# Predictions of a model fitted to DFT for known or invented materials (not first-principles results)

ML-r2SCAN+rVV10 gives Pu<sub>3</sub>Mg<sub>2</sub>I<sub>6</sub>Br<sub>5</sub> (space group C2/m) a formation energy of -1.60 eV per atom.
ML-r2SCAN gives Ti<sub>5</sub>Ru<sub>8</sub>Si<sub>3</sub> (space group Pm-3m) a formation energy of -0.92 eV per atom.